Fe in Au at 500 K was studied in ML-r²SCAN, where its ΔG_seg at grain boundaries equals -0.09 eV.